Estimates from a network trained on simulations for real and hypothetical materials (not first-principles results).

ML-DFT (r2SCAN) run on Pt host with F solute at T = 550 K finished: grain-boundary segregation free energy ΔG_seg = -0.65 eV
ML-DFT (r2SCAN) run on Ni host with Br solute at T = 900 K finished: grain-boundary segregation free energy ΔG_seg = -1.23 eV
ML-DFT (r2SCAN) run on W host with La solute at T = 400 K finished: grain-boundary segregation free energy ΔG_seg = -2.63 eV
ML-DFT (r2SCAN) run on Cu host with Sn solute at T = 450 K finished: grain-boundary segregation free energy ΔG_seg = -0.63 eV
ML-DFT (r2SCAN) run on Pt in Ti at 900 K finished: grain-boundary segregation free energy ΔG_seg = -0.42 eV
ML-DFT (r2SCAN) run on Pt host with S solute at T = 650 K finished: grain-boundary segregation free energy ΔG_seg = -1.19 eV
ML-DFT (r2SCAN) run on Al host with Ir solute at T = 650 K finished: grain-boundary segregation free energy ΔG_seg = -0.63 eV
ML-DFT (r2SCAN) run on Cu host with Hf solute at T = 450 K finished: grain-boundary segregation free energy ΔG_seg = -0.87 eV